Estimated by a model fitted to DFT

| compound | functional | remark | work per unit area to separate the interface into two free surfaces [J/m2] |
|---|---|---|---|
| hexagonal Re(10-10)/trigonal SrMg2As2(10-11) | estimated r2SCAN+rVV10 | this method failed a lab check: work of separation | 1.7 |